Output of a DFT surrogate for materials that may not exist

[ML-r²SCAN] GaSi28C3 [I-43m]: predicted E_g = 0.0 eV
[ML-r²SCAN+rVV10] K2S2TeTi [C2/c, #15]: predicted E_g = 1.0 eV